formula; space group; functional; solar absorptivity of the opaque material [%]
SrGa4Zn8; No. 7; ML-r2SCAN; 25